# Values estimated by a neural network for known or invented materials

ML-r²SCAN+rVV10 with HSE06 band edges run on arsenic (0001)–bismuth oxybromide monolayer interface (remark: this method failed a lab check) finished: electron barrier = -0.14 eV